Machine-learning estimates, not calculations

ML-r2SCAN+rVV10 predicts that LaRh2(100) [Fd-3m] deposited on MgAu(100) [Pm-3m] has a work of separation of 2.51 J/m2. ML-r2SCAN+rVV10 predicts that Rh(001) deposited on MnP-type NiGe(011) (remark: this method has passed no lab check, and failed one on pairs that react) has a work of separation of 3.73 J/m2. ML-r2SCAN+rVV10 gives Cu(100) [Fm-3m] deposited on PtCoO2(0001) [R-3m] a work of separation of 5.23 J/m2. ML-r2SCAN+rVV10 predicts that Ti8C5(01-12) [R-3m] deposited on YF3(010) [Pnma] (remark: this method failed a lab check: work of separation) has a work of separation of 0.68 J/m2.